Estimated by a model fitted to DFT

{"compound": "TiIr3(110) [Pm-3m]/TiN(100) [Fm-3m] interface", "method": "ML-r2SCAN+rVV10", "interface separation energy [J/m²]": 3}
{"compound": "SrY2O4(100) [Pnma]/KYS2(0001) [R-3m] interface", "method": "ML-r2SCAN+rVV10", "interface separation energy [J/m²]": 0.9}
{"compound": "Ti(0001) on YF3(010) (β-YF3 structure)", "method": "ML-r2SCAN+rVV10", "remark": "this method failed a lab check: a work of adhesion's change between two substrates", "work of interfacial separation per unit area [J/m²]": 0.9}
{"compound": "Al(111) on a TiAl-terminated Ti3AlN(111) substrate", "method": "ML-r2SCAN+rVV10", "remark": "this method has passed no lab check, and failed one on pairs that react", "work of interfacial separation per unit area [J/m²]": 3.2}
{"compound": "RbSmS2(0001) [R-3m]/BaAgSb(0001) [P63/mmc] interface", "method": "ML-r2SCAN+rVV10", "interface separation energy [J/m²]": 0.9}
{"compound": "Fd-3m ZnCr2O4(110) on F-43m TiCoSb(110)", "method": "ML-r2SCAN+rVV10", "interface separation energy [J/m²]": 2.5}
{"compound": "Pmmn Ag3Sn(100) on Pm-3m TbHg(111)", "method": "ML-r2SCAN+rVV10", "interface separation energy [J/m²]": 1.9}
{"compound": "Co2MnAl(100) [Fm-3m]/Ti(10-11) [P63/mmc] interface", "method": "ML-r2SCAN+rVV10", "interface separation energy [J/m²]": 5}
{"compound": "Tc(10-11) [P63/mmc]/ZrSiO4(110) [I41/amd] interface", "method": "ML-r2SCAN+rVV10", "remark": "this method failed a lab check: work of separation", "interface separation energy [J/m²]": 1.6}
{"compound": "TiPtSn(110) [F-43m]/Cs2P3(111) [Fmmm] interface", "method": "ML-r2SCAN+rVV10", "interface separation energy [J/m²]": 1}
{"compound": "Ni2Si(101) [Pnma]/Bi2Te2S(0001) [R-3m] interface", "method": "ML-r2SCAN+rVV10", "remark": "this method failed a lab check: work of separation", "interface separation energy [J/m²]": 1.1}
{"compound": "NaInSe2(11-20) [R-3m]/As2S3(010) [P21/c] interface", "method": "ML-r2SCAN+rVV10", "interface separation energy [J/m²]": 0.3}